Surrogate-model predictions (not calculations):

| formula | symmetry | system | theory | remark | result |
|---|---|---|---|---|---|
| LaGa<sub>3</sub>O<sub>6</sub> | Pna2<sub>1</sub> | - | ML-r2SCAN | - | static dielectric constant 15.9 |
| ScRh<sub>5</sub>Mn | P4/mmm | (113) surface | ML-r2SCAN | - | surface energy 2.08 J/m2 |
| HfC on α-Ga2O3(0001) | - | - | ML-r2SCAN with HSE06 band edges | this method failed a lab check | electron barrier -0.09 eV |
| interface of In<sub>0.0625</sub>Al<sub>0.125</sub>Ga<sub>0.8125</sub>As<sub>0.75</sub>P<sub>0.25</sub> with Al<sub>0.3125</sub>Ga<sub>0.6875</sub>As<sub>0.875</sub>Sb<sub>0.125</sub> on a (001) GaAs substrate | - | - | ML-HSE06+SOC | this method failed a lab check | hole barrier from the first layer into the second -0.21 eV |
| CsRb<sub>2</sub>PS<sub>4</sub> | I222 | - | ML-r2SCAN+rVV10 | - | hole mass 2.55 m_e |
| Pnma LaYO<sub>3</sub>(001) with a Fm-3m Al(100) overlayer | - | - | ML-r2SCAN+rVV10 | this method failed a lab check | work of separation 1.52 J/m² |
| Ba<sub>3</sub>Sr<sub>3</sub>Mg<sub>4</sub>Zr<sub>3</sub>Zn<sub>3</sub>Pd<sub>3</sub> | P-1 | - | ML-r2SCAN | - | resistivity at 300 K 117 μΩ cm |
| Cmc2<sub>1</sub> Si<sub>2</sub>N<sub>2</sub>O(010) with a Fm-3m CeO<sub>2</sub>(111) overlayer | - | - | ML-r2SCAN+rVV10 | this method failed a lab check | work of separation 2.31 J/m² |
| Os<sub>2</sub>Mn<sub>3</sub>Pt | P-3m1 | - | ML-r2SCAN | - | shear modulus 121 GPa |
| amorphous SiO<sub>2</sub>/HfO<sub>2</sub> stack with an oxide layer whose cations are 75% indium and 25% ytterbium | - | - | ML-r2SCAN | a learned potential made the glass; this method failed a lab check; the HfO2 is largely crystalline | threshold shift -0.156 V |
| BiFe<sub>3</sub>O<sub>6</sub> | Pna2<sub>1</sub> | Fe vacancy hopping, ion charge: 2, path: the easiest | ML-HSE06 on a learned potential's paths | - | migration barrier 1.40 eV |
| BaZr(AsO<sub>4</sub>)<sub>2</sub> | P2<sub>1</sub>2<sub>1</sub>2 | - | ML-r2SCAN | - | electronic permittivity 3.17 |
| NiMo2B6 | Immm | - | ML-r2SCAN | - | shear modulus 181 GPa |
| Ga<sub>0.6</sub>La<sub>0.4</sub>O<sub>1.5</sub> on top of 4H-SiC | - | - | ML-r2SCAN with hybrid band edges | a learned potential made the glass; this method failed a lab check | electron barrier -0.13 eV |
| SiO<sub>2</sub>–B<sub>2</sub>O<sub>3</sub>–GeO<sub>2</sub> glass (55.9 mol% SiO<sub>2</sub>, 24.2 mol% B<sub>2</sub>O<sub>3</sub>, 19.9 mol% GeO<sub>2</sub>) | - | - | ML-r2SCAN+rVV10 | a learned potential made the glass | density 2.34 g/cm³ |
| Na<sub>18</sub>MgCu<sub>2</sub>O<sub>12</sub> | R3 | - | ML-HSE06 | - | predicted band gap 2.55 eV |
| BaCaMgSbP | Cmc21 | at 300 K | ML-r2SCAN+rVV10 | - | isotopically pure lattice thermal conductivity 2.57 W/(m K) |
| Al<sub>2</sub>O<sub>3</sub>–La<sub>2</sub>O<sub>3</sub>–P<sub>2</sub>O<sub>5</sub>–ZrO<sub>2</sub> glass (26.9 mol% Al<sub>2</sub>O<sub>3</sub>, 21.8 mol% La<sub>2</sub>O<sub>3</sub>, 19.3 mol% P<sub>2</sub>O<sub>5</sub>, 31.9 mol% ZrO<sub>2</sub>) | - | - | ML-r2SCAN+rVV10 | a learned potential made the glass | formation energy -3.32 eV/atom |
| amorphous Ta71Al21Fe8 oxide | - | - | ML-r2SCAN+rVV10 | a learned potential made the glass | Young's modulus 95 GPa |
| Ru<sub>7</sub>C | P6<sub>3</sub>/mmc | (10-10) surface | ML-RPBE | - | work function 4.64 eV |
| BaLuHO<sub>2</sub> | P2<sub>1</sub>2<sub>1</sub>2<sub>1</sub> | temperature: 300 | ML-r2SCAN | - | mean lattice thermal conductivity with one isotope of each element at 300 K by the Boltzmann equation in r2SCAN 3.10 W/(m K) |
| Ba<sub>4</sub>Hf<sub>2</sub>Nb<sub>4</sub>O<sub>13</sub> | I4/mmm | - | ML-r2SCAN | - | plasma frequency 2.73 eV |
| Fe<sub>58</sub>Mg<sub>33</sub>Zr<sub>9</sub> glass | - | - | ML-r2SCAN | a learned potential made the glass | formation energy 0.12 eV/atom |
| Au<sub>3</sub>Cu/O-terminated diamond(110) contact | - | - | ML-r2SCAN with HSE06 band edges | this method failed a lab check | electron barrier 2.95 eV |
| Ba<sub>24</sub>Ti<sub>2</sub>Ni<sub>3</sub>RuAu<sub>8</sub> | Imma | - | ML-r2SCAN | - | formation energy -0.28 eV/atom |
| LiZnSi | P-6m2 | - | ML-r2SCAN | - | resistivity at 300 K 14.7 μΩ cm |
| Cu<sub>3</sub>Pt | Pmmn | (100) surface | ML-r2SCAN | - | surface energy 1.64 J/m2 |
| ZrRhAl5 | P4/mmm | - | ML-r2SCAN | - | bulk modulus 122 GPa |
| MgAl<sub>2</sub>GeC<sub>3</sub> | Pnma | (001) surface, from the bulk band edges | ML-r2SCAN | - | ionization potential 4.15 eV |
| Ta<sub>4</sub>Nb<sub>6</sub>V<sub>5</sub>Ga<sub>2</sub>W<sub>3</sub> | Pm | - | ML-r2SCAN | - | bulk modulus 194 GPa |
| amorphous Sb35Ge29Te36 | - | - | ML-r2SCAN+rVV10 | a learned potential made the glass | density 5.77 g/cm³ |
| BiSbSe<sub>3</sub> | P2/m | (101) surface | ML-r2SCAN+rVV10 | - | ionization potential 5.42 eV |